These calculated values have been blurred a little, so none is exact.

Our approximate HSE06 estimate of the association energy (neutral defects, > 0 is attractive) for zinc at the aluminum position next to germanium at the aluminum position (Zn_{Al}–Ge_{Al}) in Al1 N1 is about 4.79 eV.
Approximate HSE06 puts the association energy (neutral defects, > 0 is attractive) for F on O's site next to N on O's site in HfZrO4 (Pc, an ordered alloy) at about 3.69 eV.
This section concerns boron at the silicon position next to boron at the carbon position (B_{Si}–B_{C}) in β-SiC, whose association energy (neutral defects, > 0 is attractive) in approximate HSE06 is about 1.4 eV.
Applied to Be on B's site next to a vacancy of As in cubic BAs (F-43m) (remark: Be_B–v_As can rearrange into a lower defect; v_As(0) can rearrange into a lower defect), approximate HSE06 gives the association energy (neutral defects, > 0 is attractive) as 1.9 eV.
In the approximate HSE06 description of phosphorus on a lattice site next to bismuth on a lattice site (P_{Si}–Bi_{Si}) in Si, the association energy (neutral defects, > 0 is attractive) is 0.63 eV.
Question: For a vacancy on the hafnium sublattice next to fluorine at the oxygen position (V_{Hf}–F_{O}) in Hf1 O4 Si1 (I4_1/amd, tetragonal), what is the association energy (neutral defects, > 0 is attractive) in approximate HSE06? Answer: about 6.36 eV.
In the approximate HSE06 description of titanium at the aluminum position next to sulfur at the nitrogen position (Ti_{Al}–S_{N}) in Al1 N1, the association energy (neutral defects, > 0 is attractive) is 1.18 eV.
For a hydrogen interstitial defect next to a vacancy on the germanium sublattice (H_{i}–V_{Ge}) in α-quartz GeO2 (remark: v_Ge–H_i can rearrange into a lower defect; v_Ge can rearrange into a lower defect), we find the approximate HSE06 association energy (neutral defects, > 0 is attractive) to be about 4.58 eV.
